Estimated by a model fitted to DFT

Task: estimate the ML-predicted r²SCAN+rVV10 result for B2 SmRh(100) deposited on chalcopyrite AgGaTe2(110) (remark: this method failed a lab check: work of separation).
Answer: work of separation 2.21 J/m²

Q: What does ML-predicted r²SCAN+rVV10 give for Ce(001) on HfO2(210) (polar orthorhombic hafnia structure) (remark: this method failed a lab check: a work of adhesion's change between two substrates)?
A: The work of separation is 1.82 J/m².

Task: estimate the ML-predicted r²SCAN+rVV10 result for L-Mg2NF(001) deposited on rhombohedral RbSmO2(10-11).
Answer: work of separation 0.48 J/m²

Task: estimate the ML-predicted r²SCAN+rVV10 result for cubic LaPd3(100) deposited on tetragonal Ti5Si4(001).
Answer: work of separation 4.11 J/m²

Task: estimate the ML-predicted r²SCAN+rVV10 result for face-centered cubic Al(111) deposited on orthorhombic NiSi(011).
Answer: work of separation 2.21 J/m²

Task: estimate the ML-predicted r²SCAN+rVV10 result for AgMg(110) on V-ended VB2(0001) (aluminium diboride structure) (remark: this method has passed no lab check, and failed one on pairs that react).
Answer: work of separation 3.23 J/m²

Task: estimate the ML-predicted r²SCAN+rVV10 result for cubic Ir(111) deposited on hexagonal TiB2(0001).
Answer: work of separation 6.76 J/m²

Q: What does ML-predicted r²SCAN+rVV10 give for MgCu2-type HfMo2(110) deposited on cubic Xe(111) (remark: this method failed a lab check: work of separation)?
A: The work of separation is 0.36 J/m².